Estimates, from a fitted model

ML-estimated fundamental gap [eV]:
Tc3S7Cl7 (P31c, no. 159): 1.4
AlCdAgSe3: 2.1
GaCdAsSe4: 2.1
ZnP1.95As0.05S4: 2.4
ZnSe0.3S0.7: 3.2
Al5P3Se3 (Pmm2, no. 25): 2.3
Sr0.03Pb0.97S: 0.48
ZnHgSn2As4: 0.20
CuCl1.92I0.08: 2.1
Sm2WO6: 3.8
PrTeBrO3: 3.7
KNdCdSe3: 2.4
Cu4Sb4Se9: 1.0
Zn2Si: 0.9
CsPbBr0.15I2.85: 1.8
In2CuAgSe3.6S0.4: 1.1
TiO1.96S0.04: 3.0
InCuSe0.51S1.49: 1.4
Cs0.67Rb0.33GaS2: 3.7
GeBi2Se5: 0.62
La0.1Dy0.9NbS4: 1.6
AlMo4Se8: 0.57
Sr2FeZnPb2S6: 1.4
BaGeTeS6: 2.5